SrCoAs2 (Cmcm) by ML-DFT-r2SCAN -> plasma frequency 3.28 eV
Pd (100)–1L BiOCl interface by ML-r²SCAN+rVV10 with HSE06 band edges (remark: this method failed a lab check) -> electron barrier 0.01 eV
Ba12InGa3Te16F4 (P21), tellurium antisite on the fluorine site (TeF), under the most favorable growth conditions for the defect by ML-r²SCAN+rVV10 with HSE06 band edges (remark: further charges may be stable) -> formation energy with Fermi level in mid gap 1.47 eV
In2B2TeW3O14 (C2/c) by ML-DFT-r2SCAN -> bulk modulus 122 GPa
Cr6MoO12 (R-3) by ML-DFT-r2SCAN -> electronic permittivity 7.48
InxAl1−xSb (x = 0.1875)/AlSb heterojunction, (110) orientation, at the in-plane lattice constant of In0.875Al0.125As by ML-HSE06+SOC (remark: this method failed a lab check) -> hole barrier from the first layer into the second 0.16 eV
MnPt5 (C2/m), (001) face by ML-DFT-r2SCAN -> surface energy 1.80 J/m2
half-Heusler HfPtSn, 300 K by ML-DFT-r2SCAN -> isotopically pure lattice thermal conductivity 17.6 W/(m K)
Si-Se-Ge-Hf glass (31 at.% Se, 14 at.% Ge and 11 at.% Hf, balance Si) by ML-r²SCAN+rVV10 (remark: a learned potential made the glass) -> density 4.65 g/cm³
Lu3Mg3V3Mo3O17 (Imma), 300 K by ML-r²SCAN+U -> isotopically pure lattice thermal conductivity 7.7 W/(m K)
chlorine in aluminum at 550 K by ML-DFT-r2SCAN -> free energy of segregation to grain boundaries -1.41 eV
AgHfTi2Se6 (P-31m), (0001) face by ML-RPBE -> adsorption energy of H by RPBE 0.84 eV